ML estimates for materials that may not exist (not first-principles results).

ML-DFT (r2SCAN) run on MnSiO₄ (P2₁2₁2, no. 18) finished: κL (avg., isotopically pure, 300 K, r2SCAN-BTE) = 24.4 W/mK
ML-DFT (r2SCAN) run on AgAs₂ (P2₁/c, no. 14), at 300 K finished: monoisotopic lattice thermal conductivity = 0.89 W/mK
ML-DFT (r2SCAN) run on BiHgO3 (R3), at 300 K finished: monoisotopic lattice thermal conductivity = 1.40 W/mK
ML-r²SCAN+rVV10 run on Sr₃SbBO₃ (P6₃/mmc, no. 194) finished: κL (avg., isotopically pure, 300 K, r2SCAN-BTE) = 3.19 W/mK
ML-DFT (r2SCAN) run on Cd₃TeS₂ (Cc, no. 9) finished: κL (avg., isotopically pure, 300 K, r2SCAN-BTE) = 4.3 W/mK
ML-r²SCAN+rVV10 run on RbGeI₃ (Pna2₁, no. 33), at 300 K finished: monoisotopic lattice thermal conductivity = 0.300 W/mK
ML-r²SCAN+rVV10 run on SnCsSb (P6₃mc, no. 186) finished: κL (avg., isotopically pure, 300 K, r2SCAN-BTE) = 1.82 W/mK
ML-DFT (r2SCAN) run on Zn₆Cs₄Ge₃Te₄Se₈ (R3m, no. 160), temperature: 300 finished: κL (avg., isotopically pure, 300 K, r2SCAN-BTE) = 0.53 W/mK